Neural-network predictions for materials that may not exist.

| Formula | Symmetry | System | Theory | Remark | Result |
|---|---|---|---|---|---|
| wurtz-stannite Cu₂MgSiSe₄ (110) covered by Cu3Au-type NbIr₃ (100), fit 3 | - | - | ML-r2SCAN+rVV10 with HSE06 band edges | this method failed a lab check | electron barrier height 1.18 eV |
| Li₂Hf₃Zr₉Cr₂O₃₁ | No. 14 | - | ML-DFT-HSE06 | - | ε_inf 4.56 |
| amorphous As-Ge-Si (11 at.% Ge and 2 at.% Si, balance As) | - | - | ML-DFT-HSE06 | a learned potential made the glass | predicted band gap (tail states excluded) 1.73 eV |
| Si₆H₁₄N₄ | No. 14 | (011) face | ML-r2SCAN+rVV10 | - | ionisation energy 5.99 eV |
| LaNi₂GeN | No. 63 | (111) face | ML-DFT-r2SCAN | - | work function Φ 3.46 eV |
| MgSe | No. 225 | Nb_Se defect | an ML model of the study of a defect (r2SCAN, against HSE06's band edges) | further charges may be stable | formation energy of the defect with the Fermi level at mid-gap, under growth conditions that favour it 2.57 eV |
| Pd₁₃Te₃ | No. 227 | - | ML-DFT-r2SCAN | - | incompressibility 149 GPa |
| Ba₁₄ZrSn₂Bi₉Au₃ | No. 160 | - | ML-r2SCAN+rVV10 | - | incompressibility 30.3 GPa |
| In in Ti at 850 K | - | - | ML-DFT-r2SCAN | - | Gibbs energy of GB segregation -0.23 eV |
| Cd (0001)/orthorhombic perovskite-structured LaGaO₃ (100) stack | - | - | ML-r2SCAN+rVV10 with HSE06 band edges | - | electron barrier height 1.68 eV |
| a-HfSiO₄–Al₃Lu interface | - | - | ML-DFT-r2SCAN | a learned potential made the glass | unrelaxed work of adhesion 1.61 J m-2 |
| Ru(0001) on ZrSi2(001) (C49 structure) | - | - | ML-r2SCAN+rVV10 | this method failed a lab check | separation work 4.46 J m-2 |
| Fe (110)/C-ended antiperovskite-structured Ti₃AlC (111) stack | - | - | ML-r2SCAN+rVV10 | this method failed a lab check | separation work 4.94 J m-2 |
| amorphous silicon aluminum germanium oxide (Al/(Si+Al+Ge) = 0.29, Ge/(Si+Al+Ge) = 0.1) | - | - | ML-DFT-r2SCAN | a learned potential made the glass | ε(0) 4.83 |
| film of cubic NaCl (100) on tetragonal GeO₂ (110) | - | - | ML-r2SCAN+rVV10 | this method failed a lab check | ideal work of separation (W_sep) 0.42 J m-2 |
| TiNbGaP | No. 187 | - | ML-DFT-r2SCAN | - | incompressibility 146 GPa |
| HfSiS/single-layer SnSe junction | - | - | ML-r2SCAN+rVV10 | - | rigid work of separation 0.38 J m-2 |
| Cd0.1875Mg0.8125S0.6875Se0.3125/Si0.875Ge0.125 on GaAs(110) | - | - | ML-HSE06 with spin–orbit coupling | this method failed a lab check | conduction band discontinuity ΔE_c (positive if higher in Si₀.₈₇₅Ge₀.₁₂₅) -0.36 eV |
| Pa₂TiN₃ | No. 139 | (110) face | ML-RPBE | - | ΔE_N (RPBE) -1.40 eV |
| Mg₂Ge | No. 225 | - | ML-DFT-r2SCAN | - | predicted electronic band gap 0.42 eV |
| amorphous Al87Y13 oxide | - | - | ML-r2SCAN+rVV10 | a learned potential made the glass | formation energy relative to the pure elements -3.32 eV/atom |
| BePd/3C-SiC (001) interface | - | - | ML-r2SCAN with HSE06 band edges | this method failed a lab check | electron barrier height 0.62 eV |
| Na4OI2 | I4/mmm | - | ML-DFT-HSE06 | - | predicted electronic band gap 3.72 eV |
| Ag₃PdGa₄ | No. 166 | (0001) face | ML-DFT-r2SCAN | - | γ_surf 0.69 J m-2 |